Estimates, from a fitted model

# ML-estimated band gap [electron-volts]; ML-estimated enthalpy of formation [eV/atom]; ML-estimated Debye temperature Θ_D [K]
Sr4NdSbO8, 4.27, -2.99, 408
Eu2MnSi2Se6O, 2.23, -1.49, 210
TbHSe, 2.08, -1.59, 329
Ca3DyBSe4O14, 4.90, -2.24, 345
Cr0.92Y0.08GeS3, 1.35, -0.74, 291
Bi0.8TeP0.2, 0.21, -0.15, 148
In2H14C4Se5O2, 2.88, -0.30, 188
AgLaSeO (P4/nmm, tetragonal), 2.34, -2.19, 254
LiFe3Cl2O4, 2.00, -1.64, 350
W0.98Mo0.02O3, 2.76, -2.18, 398
CsDyGeS4, 3.20, -1.50, 199
ErAl2O4, 6.51, -3.63, 624
Sm2.4Gd0.6SbO3, 0.88, -3.03, 283
NiO0.25S0.75 (R-3m), 0.79, -0.61, 370
K5GaGe2, 0.78, -0.26, 188
Tl2BiP2Se0.1S6.9, 1.84, -0.40, 172